crystal & space group & case & method & remark & formation energy with the Fermi level at midgap [eV] \\
\hline
monoclinic Mg$_2$HgSe$_3$ & Cc & Ni on the Mg site (Ni$_\text{Mg}$), in the growth that favours it most & ML-r2SCAN+rVV10 with HSE06 band edges & further charges may be stable & 0.56 \\
monoclinic Rb$_3$YAc$_2$S$_6$ & C2/m & Ac-on-Rb antisite (Ac$_\text{Rb}$), in the growth that favours it most & ML-r2SCAN+rVV10 with HSE06 band edges & further charges may be stable & -1.30 \\